Machine-learning estimates for real and hypothetical materials:

Cs<sub>2</sub>Li<sub>2</sub>TiO<sub>4</sub> (Cmce) by ML-r²SCAN -> average lattice thermal conductivity κ<sub>L</sub> at 300 K without isotope scattering (Boltzmann transport equation, r2SCAN) 1.2 W m⁻¹ K⁻¹
CdSb<sub>4</sub>O<sub>9</sub> (P2/c) by ML-r²SCAN -> average lattice thermal conductivity κ<sub>L</sub> at 300 K without isotope scattering (Boltzmann transport equation, r2SCAN) 3.0 W m⁻¹ K⁻¹
MgPd<sub>3</sub>O<sub>7</sub> (R-3) by ML-r²SCAN -> average lattice thermal conductivity κ<sub>L</sub> at 300 K without isotope scattering (Boltzmann transport equation, r2SCAN) 50 W m⁻¹ K⁻¹
GaTiSbO<sub>6</sub> (P-31c), at 300 K by ML-r²SCAN -> isotopically pure lattice thermal conductivity 9 W m⁻¹ K⁻¹
Ba2NdScO5 (P63cm), at 300 K by ML-r²SCAN -> isotopically pure lattice thermal conductivity 2.5 W m⁻¹ K⁻¹
Ba<sub>2</sub>HoNbO<sub>6</sub> (I4/m), at 300 K by ML-r²SCAN -> isotopically pure lattice thermal conductivity 2.0 W m⁻¹ K⁻¹
Hg<sub>2</sub>ZnO<sub>2</sub> (C2), at 300 K by ML-r²SCAN -> isotopically pure lattice thermal conductivity 2.2 W m⁻¹ K⁻¹
SrTe2O6 (Cmcm) by ML-r²SCAN -> average lattice thermal conductivity κ<sub>L</sub> at 300 K without isotope scattering (Boltzmann transport equation, r2SCAN) 1.8 W m⁻¹ K⁻¹
Y7LuNb8O32 (P-1) by ML-r²SCAN -> average lattice thermal conductivity κ<sub>L</sub> at 300 K without isotope scattering (Boltzmann transport equation, r2SCAN) 2.9 W m⁻¹ K⁻¹
Rb2SnIBr5 (I4mm) by ML-r²SCAN -> average lattice thermal conductivity κ<sub>L</sub> at 300 K without isotope scattering (Boltzmann transport equation, r2SCAN) 0.32 W m⁻¹ K⁻¹
Cs<sub>2</sub>SrPuO<sub>6</sub> (Fm-3m), at 300 K by ML-r²SCAN -> isotopically pure lattice thermal conductivity 3.2 W m⁻¹ K⁻¹
Sr<sub>9</sub>Mg<sub>3</sub>Sc<sub>4</sub>N<sub>12</sub> (P-1), at 300 K by ML-r²SCAN -> isotopically pure lattice thermal conductivity 2.4 W m⁻¹ K⁻¹
Sr2Te3WO12 (C2/m), at 300 K by ML-r²SCAN+U -> isotopically pure lattice thermal conductivity 1.6 W m⁻¹ K⁻¹
SrRuNbO<sub>6</sub> (P312), at 300 K by ML-r²SCAN -> isotopically pure lattice thermal conductivity 4 W m⁻¹ K⁻¹
La<sub>2</sub>TiBe<sub>2</sub>Co<sub>2</sub>SnO<sub>12</sub> (P-1) by ML-r²SCAN -> average lattice thermal conductivity κ<sub>L</sub> at 300 K without isotope scattering (Boltzmann transport equation, r2SCAN) 7 W m⁻¹ K⁻¹
BiO(SeO<sub>3</sub>) (P2<sub>1</sub>/c), at 300 K by ML-r²SCAN+U -> isotopically pure lattice thermal conductivity 1.0 W m⁻¹ K⁻¹
RbNaCdTe<sub>2</sub> (I-4m2), temperature: 300 by ML-r²SCAN+rVV10 -> average lattice thermal conductivity κ<sub>L</sub> at 300 K without isotope scattering (Boltzmann transport equation, r2SCAN) 0.8 W m⁻¹ K⁻¹
Ti<sub>3</sub>GeO<sub>8</sub> (C222) by ML-r²SCAN -> average lattice thermal conductivity κ<sub>L</sub> at 300 K without isotope scattering (Boltzmann transport equation, r2SCAN) 11 W m⁻¹ K⁻¹
Ba3(NdO3)P (C2) by ML-r²SCAN+rVV10 -> average lattice thermal conductivity κ<sub>L</sub> at 300 K without isotope scattering (Boltzmann transport equation, r2SCAN) 1.6 W m⁻¹ K⁻¹
Tb<sub>2</sub>NiMnO<sub>6</sub> (Pc), at 300 K by ML-r²SCAN+U -> isotopically pure lattice thermal conductivity 6 W m⁻¹ K⁻¹
Sr<sub>2</sub>NH (R-3m), at 300 K by ML-r²SCAN -> isotopically pure lattice thermal conductivity 6 W m⁻¹ K⁻¹
SnB<sub>2</sub>O<sub>3</sub>F<sub>2</sub> (P31m), at 300 K by ML-r²SCAN -> isotopically pure lattice thermal conductivity 11 W m⁻¹ K⁻¹
ordered In<sub>2</sub>FeSiSe<sub>1.5</sub>S<sub>4.5</sub> (P1), at 300 K by ML-r²SCAN+rVV10 -> isotopically pure lattice thermal conductivity 2.7 W m⁻¹ K⁻¹
Ca<sub>4</sub>OS<sub>3</sub> (Pmn2<sub>1</sub>), at 300 K by ML-r²SCAN -> isotopically pure lattice thermal conductivity 5 W m⁻¹ K⁻¹
Zn<sub>26</sub>SnS<sub>27</sub> (F-43m), at 300 K by ML-r²SCAN -> isotopically pure lattice thermal conductivity 11 W m⁻¹ K⁻¹
BaSrSi (Pnma), at 300 K by ML-r²SCAN -> isotopically pure lattice thermal conductivity 1.3 W m⁻¹ K⁻¹
BaThBr<sub>6</sub> (Pmma), at 300 K by ML-r²SCAN+rVV10 -> isotopically pure lattice thermal conductivity 0.8 W m⁻¹ K⁻¹
Cs1 Eu1 Nd2 O10 Sb2 (P2_1, No. 4), 300 K by ML-r²SCAN -> isotopically pure lattice thermal conductivity 2.2 W m⁻¹ K⁻¹
Na<sub>2</sub>HgGeTe<sub>4</sub> (I-42m) by ML-r²SCAN+rVV10 -> average lattice thermal conductivity κ<sub>L</sub> at 300 K without isotope scattering (Boltzmann transport equation, r2SCAN) 0.4 W m⁻¹ K⁻¹
MnHfBr<sub>6</sub> (P-31c), at 300 K by ML-r²SCAN+U+rVV10 -> isotopically pure lattice thermal conductivity 1.0 W m⁻¹ K⁻¹
Mg5VO6 (P4/mmm), at 300 K by ML-r²SCAN -> isotopically pure lattice thermal conductivity 36 W m⁻¹ K⁻¹
Ba4Si4O11 (Cm) by ML-r²SCAN -> average lattice thermal conductivity κ<sub>L</sub> at 300 K without isotope scattering (Boltzmann transport equation, r2SCAN) 1.3 W m⁻¹ K⁻¹